Estimates, from a fitted model

Actually the ML-estimated polycrystalline Poisson's ratio of CaH4TeO6 (C2/c) is 0.33.